Compound; Space group; Method; Splitting between the lowest and second-lowest conduction bands [eV]
Fr₃CdSn₂Br₉; P3̄m1; ML-r²SCAN+rVV10; 1.44